Calculated results with some random noise added

Calculations on one Sc atom in place of a host Hf atom adjacent to Si occupying one Hf site in HfO2 (space group Pca21) with approximate HSE06 (remark: the host may rearrange around Sc_Hf–Si_Hf(+1)) yield a +1/0 level relative to the VBM of 0.52 eV.